{"formula": "Rb2TeS3", "sg": "Cmc2_1, No. 36", "xc": "ML-r²SCAN+rVV10", "estimated rate of change of the minimum vertical gap with the natural logarithm of volume [eV]": 1.11}
{"formula": "C6Cl10Cu4I4N8S2", "sg": "P-1", "xc": "ML-r²SCAN+rVV10", "estimated rate of change of the minimum vertical gap with the natural logarithm of volume [eV]": 0.32}
{"formula": "ZrRhAl", "sg": "F-43m, No. 216", "xc": "ML-r²SCAN", "estimated rate of change of the minimum vertical gap with the natural logarithm of volume [eV]": -0.39}
{"formula": "Li2KRh(CN)6", "sg": "P-1, No. 2", "xc": "ML-r²SCAN", "estimated rate of change of the minimum vertical gap with the natural logarithm of volume [eV]": -0.61}
{"formula": "Na2Si3S7", "sg": "P21/c", "xc": "ML-r²SCAN", "estimated rate of change of the minimum vertical gap with the natural logarithm of volume [eV]": 0.33}
{"formula": "wurtz-stannite Li2CdSnS4", "xc": "ML-r²SCAN+rVV10", "estimated rate of change of the minimum vertical gap with the natural logarithm of volume [eV]": -1.84}
{"formula": "Mn4PtAu3O8", "sg": "C2/m, No. 12", "xc": "ML-r²SCAN", "estimated rate of change of the minimum vertical gap with the natural logarithm of volume [eV]": 0.08}
{"formula": "ScB3O6", "sg": "P6_3/m, No. 176", "xc": "ML-r²SCAN", "estimated rate of change of the minimum vertical gap with the natural logarithm of volume [eV]": -1.69}
{"formula": "Sr2AgCuTe2F2", "sg": "P-4m2", "xc": "ML-r²SCAN", "estimated rate of change of the minimum vertical gap with the natural logarithm of volume [eV]": -3.96}
{"formula": "Cs2ZnO3", "sg": "Cmce", "xc": "ML-r²SCAN+U", "estimated rate of change of the minimum vertical gap with the natural logarithm of volume [eV]": -2.49}
{"formula": "Na3SbO4", "sg": "P-1, No. 2", "xc": "ML-r²SCAN", "estimated rate of change of the minimum vertical gap with the natural logarithm of volume [eV]": -3.97}
{"formula": "MgSn2F6", "sg": "P2_1/c, No. 14", "xc": "ML-r²SCAN", "estimated rate of change of the minimum vertical gap with the natural logarithm of volume [eV]": 1.82}